| crystal | space group | system | theory | result |
|---|---|---|---|---|
| CV2O6 | Cm | - | ML-r2SCAN+U and HSE06 | size of hydrostatic d 11.69 pC/N |
| Ti6AlTlOsRu6Pt3 | P4/mmm | - | ML-DFT (r2SCAN) | density 11.7 g/cm³ |
| BaLa7Hf8Rh8 | P3m1 | - | ML-DFT (r2SCAN) | Young's modulus 52 GPa |
| LiSmO2 | P21/c | - | ML-DFT (r2SCAN) | hydrostatic bulk modulus 118 GPa |
| ZnRhBi2 (001) surface | P4/nmm | - | ML-r2SCAN+rVV10 | tensile surface stress averaged over directions 0.49 N/m |
| MgYSi(PO4)3 | R3c | - | ML-r2SCAN+U shifted to the HSE06 gap | efficiency of an ideal solar cell 0.5 μm thick by direct absorption 0.0 % |
| Ba8Mg9Sb2P6Rh8 | Cmcm | - | ML-DFT (r2SCAN) | interband ε2 (1 eV) 16.8 |
| SnHAsO3 | Cc | - | ML-r2SCAN+rVV10 | vibrational free energy (200 K) 81.8 meV/atom |
| Sc2GaAg3Pt6 | P4/mmm | - | ML-DFT (r2SCAN) | highest plasma frequency 5.17 eV |
| Ca3Au3Cd | Pnma | - | ML-r2SCAN+rVV10 | volume 24.1 Å³ per atom |
| KCeSe4 | P4/nbm | evaluated at temperature T = 300 K | ML-r2SCAN+rVV10 | lattice thermal diffusivity 1.23 mm²/s |
| Y5RhPd2 | Pbam | - | ML-DFT (r2SCAN) | lowest plasma frequency 2.01 eV |
| Al2Ni4Ru3Rh | Imma | - | ML-DFT (r2SCAN) | Poisson ratio 0.304 |
| SrSiIrPt2Au6 | I-4 | - | ML-DFT (r2SCAN) | bulk over shear modulus 4.54 |
| FrCsCo4Sb2F16 | P-1 | - | ML-r2SCAN+U | elastic constant (C13) 22 GPa |
| Ni2MnSi | Fm-3m | - | ML-DFT (r2SCAN) | absorption of a small sphere in water (700 to 1350 nm) 11.5 μm²/μm³ |